Values estimated by a neural network for real and hypothetical materials:

When amorphous Cr89Al11 oxide is calculated with ML-r2SCAN with HSE06's shift (remark: a learned potential made the glass; this method failed a lab check), the estimated optical band gap E_g from the Tauc plot is 3.8 eV.
When Sr4ThW9 (Im-3m) is calculated with ML-HSE06, the estimated electronic band gap is 0.0 eV.
When a CuPd (110)/MgF2 (110) stack is calculated with ML-r2SCAN+rVV10 (remark: this method failed a lab check), the interfacial work of separation is 0.6 J/m^2.
When Ti3Al (0001) (P63/mmc) on top of Sr2Ru3O10 (110) (C2/m) is calculated with ML-r2SCAN+rVV10 (remark: this method failed a lab check), the interfacial work of separation is 6.8 J/m^2.